| compound | symmetry | system | method | remark | result |
|---|---|---|---|---|---|
| orthorhombic RhAl2PN4 | Pmn21 | - | ML-r2SCAN | - | electronic permittivity by r2SCAN 7.37 |
| cubic Cs2SrPbF6 (331) surface | Fm-3m | - | ML-r²SCAN+rVV10 | - | ionization energy 5.65 eV |
| HfO2-Y2O3-BaO-Al2O3 glass (molar ratio 57.8:12:21.7:8.4) | - | - | ML-r²SCAN with HSE06's shift | a learned potential made the glass; this method failed a lab check | estimated Tauc gap 5.51 eV |
| interface of LaSc0.75In0.25O3 with CaZrO3, (001) orientation, at the in-plane lattice constant of GdScO3 | - | - | an ML model of a dielectric-dependent hybrid + spin-orbit coupling | this method failed a lab check | hole barrier from the first layer into the second 0.55 eV |
| triclinic CuNiF5 | P-1 | - | ML-r²SCAN+U | - | mean electron effective mass 2.56 m_e |
| largely disordered LaMo/ZrO2 gate stack, with 4.5 O/nm² at the interface | - | - | ML-r2SCAN | a learned potential made the glass | unrelaxed work of separation 3.97 J/m² |
| tetragonal ordered Cd0.5Zn0.5Te (102) surface | I-42d | from the bulk band edges | ML-HSE06 | - | ionization energy 5.71 eV |
| monoclinic ordered Rb2Te0.8Se0.2 | P21 | - | ML-r²SCAN+rVV10 | - | bulk modulus 13.1 GPa |
| orthorhombic Mg5GeS2IBr7 (100) surface | Pban | - | ML-r²SCAN+rVV10 | - | ionization energy 6.02 eV |
| amorphous N59B27P14 oxide | - | - | ML-r²SCAN+rVV10 | a learned potential made the glass | density 2.99 g/cm³ |
| cubic Ba4TiAs4 | P-43n | - | ML-r²SCAN+rVV10 | - | mean electron effective mass 1.89 m_e |
| orthorhombic Lu2WO6 | P212121 | Cl_O | ML-r²SCAN with HSE06 band edges | further charges may be stable | transition level above valence band (+1/0) 3.91 eV |
| monoclinic Cu2TiSe3 | C2/m | N_Se, in the growth that favours it most | ML-r²SCAN with HSE06 band edges | further charges may be stable | formation energy with Fermi level in mid gap 1.60 eV |
| tetragonal Ca2Mg7AlP3 (110) surface | I4/mmm | - | ML-r2SCAN | - | surface energy 0.72 J/m2 |
| NaBiSe2 | Pa-3 | - | ML-r²SCAN+rVV10 | - | mean electron effective mass 0.32 m_e |
| β-Ga2O3/β-Al1.5In0.5O3 on β-Al1.25In0.25Ga0.5O3(001) | - | - | an ML model of a dielectric-dependent hybrid + spin-orbit coupling | this method failed a lab check | electron barrier from the first layer into the second 0.78 eV |